# Learned estimates of DFT results for known or invented materials

1. indium (101)/1L-GeS junction: ML-r²SCAN+rVV10 unrelaxed work of separation W_sep 0.5 J/m²